Rough figures, taken from calculations and perturbed at random

formula; space group; case; method; remark; migration energy (Em) for three-dimensional transport [eV]
Cu2O; Pn-3m; C migration by the interstitial mechanism, cuprite, charge 0; approximate r2SCAN; In r2SCAN the search met a form with two or more host atoms on other elements' sites, 1.3 eV under the path's top; 1.36